# Output of a DFT surrogate

With an ML model of a dielectric-dependent hybrid + spin-orbit coupling, we obtain for La0.5Bi0.5ScO3/KTaO3 on SrTiO3(001) (remark: this method failed a lab check) a hole barrier from the first layer into the second of 1.22 eV.
With ML-HSE06, we obtain for BaNb$_{2}$Al$_{2}$O$_{14}$ (C2/c) an estimated band gap of 4.31 eV.
With ML-RPBE, we obtain for Ra$_{2}$Sn$_{3}$O$_{8}$(100) surface (C2/m) an adsorption energy of Cl by RPBE of 0.10 eV.
Calculations on ZnGeCrO6 (P-1) with ML-r2SCAN+U yield a bulk modulus of 113 GPa.
With ML-r2SCAN+rVV10 with HSE06 band edges, we obtain for a film of F$\bar{4}$3m AgI(111)A on P6$_{3}$/mmc Mg$_{3}$BN$_{3}$(10$\bar{1}$0) a valence offset (film less substrate) of -0.53 eV.
With ML-r²SCAN, we obtain for Zr$_{2}$RuSe$_{4}$ (C2/m) a shear modulus of 46.1 GPa.
Calculations on amorphous SiO$_{2}$/HfO$_{2}$ with a mixed-oxide dipole layer (75% Pm, 25% Pr) with ML-r²SCAN (remark: a learned potential made the glass; this method failed a lab check; the HfO2 is largely crystalline) yield a threshold shift of -0.570 V.
With ML-r²SCAN, we obtain for the TaPt$_{2}$/InGaAs$_{2}$(110) interface an interface energy of 0.99 J/m².
Calculations on Ba$_{9}$AlCr$_{3}$Ag$_{3}$Mo$_{2}$N$_{14}$ (Pm) with ML-r²SCAN yield a bulk modulus of 72 GPa.
With ML-PBEsol, we obtain for Sb$_{3}$Pt (Cmmm) a bulk modulus of 93 GPa.
With ML-r2SCAN+rVV10, we obtain for melt-quenched amorphous (HfO$_{2}$)$_{0.45}$(ZrO$_{2}$)$_{0.43}$(TiO$_{2}$)$_{0.12}$ (remark: a learned potential made the glass) a Young's modulus of 142 GPa.
With ML-r²SCAN, we obtain for Ca2Al5Ga4FeGe (Cmmm) a formation energy of -0.30 eV/atom.
With ML-r2SCAN+rVV10, we obtain for Na3CrTi2S6 (C2/m) a shear modulus of 40.9 GPa.
Calculations on a pair of W_Mo and Mo_W antisite defects in TaW$_{3}$Mo$_{8}$ (Cmmm) (charge: 0) with ML-r²SCAN yield an energy to exchange two nearby atoms of -0.01 eV.
Calculations on the (010) surface of Mo2PS10 (P21212) (from the bulk band edges) with ML-r2SCAN+rVV10 yield an ionization energy of 5.92 eV.
With ML-r2SCAN+rVV10, we obtain for the (011) surface of N2O (Pnma) an ionization energy of 8.59 eV.
Calculations on YAgAuAl (F$\bar{4}$3m) with ML-r²SCAN yield an estimated band gap of 0.00 eV.
With ML-r2SCAN+rVV10, we obtain for melt-quenched amorphous 66.3SnO$_{2}$·14.3Ga$_{2}$O$_{3}$·19.4ZnO (remark: a learned potential made the glass) a formation energy of -1.78 eV/atom.
With ML-r²SCAN, we obtain for Ca2ZnZrS5 (Cmc21) a hole mass of 1.03 m_e.
With ML-PBE0, we obtain for LuHgF$_{5}$ (C2/c) a static dielectric constant of 10.0.
With ML-r²SCAN, we obtain for LiYSe$_{2}$(103) surface (I4$_{1}$/amd) a surface energy of 0.48 J/m2.
With ML-BEEF-vdW, on RPBE's structures, we obtain for the (100) surface plane of maslovite (BiPtTe) an adsorption energy of O by BEEF-vdW of 1.66 eV.
Calculations on WCoRh14Be16 (Fm-3m) with ML-r²SCAN yield a shear modulus of 124 GPa.
Calculations on Tl2Sr(SeO4)2 (R-3m) with ML-r²SCAN yield a shear modulus of 12.1 GPa.